Estimates for ideal, clean interfaces

the orthorhombic Co₂Si(100)/cubic RbCl(110) interface was studied in estimated r2SCAN+rVV10 (remark: this method failed a lab check: work of separation), where its work of separation equals 0.61 J/m².